Surrogate-model predictions

ML-HSE06 gives F on O's site next to interstitial Cu in cubic Y2O3 [Ia-3] (remark: shallow levels aren't counted) a (+3/+2) thermodynamic transition level above the valence band edge of 1.74 eV.